{"compound": "Ag4PtClO2F9", "space_group": "P-1", "method": "ML-r2SCAN meta-GGA", "conduction-band effective mass [m_e]": 5.9}
{"compound": "Ni2YPaO6", "space_group": "R3", "method": "ML-r²SCAN+U", "conduction-band effective mass [m_e]": 24.5}
{"compound": "Bi2GeO4", "space_group": "Pnma", "method": "ML-r²SCAN+rVV10", "conduction-band effective mass [m_e]": 0.63}
{"compound": "In2Sn32H34N2O9", "space_group": "P-1", "method": "ML-r²SCAN+rVV10", "conduction-band effective mass [m_e]": 0.72}
{"compound": "triclinic V₃Ag₂O₈", "space_group": "P1̄, triclinic", "method": "ML-r²SCAN+U", "conduction-band effective mass [m_e]": 5.2}
{"compound": "trigonal GdCeO₂Se", "space_group": "P3m1, trigonal", "method": "ML-r2SCAN meta-GGA", "conduction-band effective mass [m_e]": 2.8}
{"compound": "trigonal CaAs₄Se₇", "space_group": "P3̄m1, trigonal", "method": "ML-r²SCAN+rVV10", "conduction-band effective mass [m_e]": 0.207}
{"compound": "Sr6NdCr(PO3)6", "space_group": "R-3", "method": "ML-r²SCAN+U", "conduction-band effective mass [m_e]": 16.8}
{"compound": "trigonal AlYTeO₆", "space_group": "P3̄1c, trigonal", "method": "ML-r²SCAN+rVV10", "conduction-band effective mass [m_e]": 0.66}
{"compound": "triclinic NH₄ZnBP₂O₈", "space_group": "P1̄, triclinic", "method": "ML-r2SCAN meta-GGA", "conduction-band effective mass [m_e]": 0.55}
{"compound": "monoclinic Cd₃K₆AtBr₃Cl₈", "space_group": "Cm, monoclinic", "method": "ML-r²SCAN+rVV10", "conduction-band effective mass [m_e]": 0.45}
{"compound": "cubic NpFr₂I₆", "space_group": "Fm3̄m, cubic", "method": "ML-r²SCAN+U+rVV10", "conduction-band effective mass [m_e]": 7.5}
{"compound": "CaB2H8", "space_group": "C222", "method": "ML-r2SCAN meta-GGA", "conduction-band effective mass [m_e]": 0.81}
{"compound": "trigonal ThY₂CaTe₆", "space_group": "P3̄1m, trigonal", "method": "ML-r²SCAN+rVV10", "conduction-band effective mass [m_e]": 0.82}
{"compound": "tetragonal Ni₂Mg₄LiH₁₃", "space_group": "P4̄2c, tetragonal", "method": "ML-r2SCAN meta-GGA", "conduction-band effective mass [m_e]": 0.59}
{"compound": "monoclinic Bi₂ZnBaB₂Te₈", "space_group": "P2₁/m, monoclinic", "method": "ML-r2SCAN meta-GGA", "conduction-band effective mass [m_e]": 0.44}
{"compound": "monoclinic UMg₂K₃S₆", "space_group": "C2/m, monoclinic", "method": "ML-r2SCAN meta-GGA", "conduction-band effective mass [m_e]": 8.1}
{"compound": "tetragonal IrBa₂H₅", "space_group": "P4/nmm, tetragonal", "method": "ML-r²SCAN, over all directions", "conduction-band effective mass [m_e]": 0.69}
{"compound": "rhombohedral Fe₃Bi₃SrSiO₁₂", "space_group": "R3, rhombohedral", "method": "ML-r²SCAN+U", "conduction-band effective mass [m_e]": 15.2}
{"compound": "Ta4TiCd2Bi4CO22", "space_group": "Cmc21", "method": "ML-r²SCAN+rVV10", "conduction-band effective mass [m_e]": 0.86}
{"compound": "trigonal WMnCaO₆", "space_group": "P312, trigonal", "method": "ML-r²SCAN+U", "conduction-band effective mass [m_e]": 4.0}
{"compound": "rhombohedral Fr₆Te₂S", "space_group": "R32, rhombohedral", "method": "ML-r²SCAN+rVV10", "conduction-band effective mass [m_e]": 0.28}
{"compound": "monoclinic Se₅H₆OP₂", "space_group": "P2/c, monoclinic", "method": "ML-r²SCAN+rVV10", "conduction-band effective mass [m_e]": 0.97}
{"compound": "monoclinic GaInMgSe₄", "space_group": "P2, monoclinic", "method": "ML-r²SCAN+rVV10", "conduction-band effective mass [m_e]": 0.213}